Estimates for ideal, clean interfaces

- BN(0001) (P6₃/mmc) on a Mg₄Nb₂O₉(0001) (P3̄c1) substrate: surrogate r2SCAN+rVV10 work of separation 0.48 J/m^2